In place of calculations or measurements, all entries below give a machine-learned model's estimate of what the named method would yield. Some random noise has been added.

In this work, the binding energy of the complex (> 0 is attractive) for neutral pair from neutral constituents for interstitial Mn neighboring interstitial W in germanium at the ML-estimated HSE06 level is about 2.3 eV.
[ML-estimated HSE06] The binding energy E_b (positive means attraction) for neutral defects for the Sc_i–Pt_Si complex in Si is 2.5 eV.
For a system consisting of the complex formed when Mn at an interstitial site joins a complex of one vacancy and one Ga on adjoining lattice sites in α-Ge, the ML-estimated HSE06 trap binding energy (last interstitial only, all species neutral, positive if trapped) is 3.42 eV.
For the complex formed when the Ti interstitial joins the vacancy-centred Se4V cluster in silicon (Si), we find the ML-estimated HSE06 trapping energy (energy released when the neutral cluster binds one more neutral interstitial) to be 0.63 eV.
The table lists the ML-estimated HSE06 Eb (positive = bound) for neutral pair from neutral constituents for interstitial Ni next to interstitial Ta in diamond-cubic Ge (Fd-3m) as 0.6 eV.
In this work, the incremental interstitial binding energy for the S interstitial bound to the SnV complex in α-germanium (remark: all defects neutral) at the ML-estimated HSE06 level is about 2.7 eV.
The ML-estimated HSE06 prediction for the stepwise interstitial binding energy of one Cu atom in an interstitial position trapped by a vacant site bordered by three N in substitutional positions in α-germanium (remark: all defects neutral) is 2.2 eV.
Within the ML-estimated HSE06 approximation, the total vacancy-dopant binding energy for the Be2SiV complex in Ge (remark: all defects neutral) takes the value about 1.47 eV.
The ML-estimated HSE06 prediction for the interstitial trapping energy (energy before capture minus energy after, neutral charge states throughout) of one Mn atom in an interstitial position bound to a single PV defect in diamond-cubic Ge (Fd-3m) is 4.05 eV.
The binding energy (positive if they attract) (between neutral defects) for O_i–As_Ge in Ge, according to ML-estimated HSE06, is 0.3 eV.
At the ML-estimated HSE06 level, the pairing energy (positive = bound) for neutral defects for Au on Ge's site next to Re on Ge's site in diamond-cubic Ge (Fd-3m) is 0.4 eV.
We consider the dopant-decorated vacancy S3V in silicon with an extra Sc atom between lattice sites attached, for which the ML-estimated HSE06 interstitial trapping energy (energy before capture minus energy after, neutral charge states throughout) is about 2.82 eV.
For the binding energy of the complex for neutral pair from neutral constituents (isolated defects minus complex) for the P_Ge–Se_Ge complex in Ge, the ML-estimated HSE06 value is 1.21 eV.
